Machine-learning estimates for possibly hypothetical materials (not simulated directly)

ML-r2SCAN run on Dy2InSi2 in P4/mbm finished: resistivity ρ at 300 K = 36.0 uOhm cm
ML-PBEsol run on LaIn9Pd17 in P63/mmc finished: resistivity ρ at 300 K = 25.6 uOhm cm
ML-PBEsol+SOC run on La6NTe5 in C2/m finished: resistivity ρ at 300 K = 75 uOhm cm
ML-r2SCAN run on CoS2 in C2/m finished: resistivity ρ at 300 K = 56 uOhm cm
ML-r2SCAN run on Ga8CuPd3Pb14 in R-3m finished: resistivity ρ at 300 K = 58 uOhm cm
ML-r2SCAN run on Hf3Mg7Zn6Sn5Pt3 in P-31c finished: resistivity ρ at 300 K = 35.8 uOhm cm
ML-PBEsol run on Hf2MoAl3 in Cmcm finished: resistivity ρ at 300 K = 44.9 uOhm cm
ML-r2SCAN run on AlCr12In7 in P4/mbm finished: resistivity ρ at 300 K = 89 uOhm cm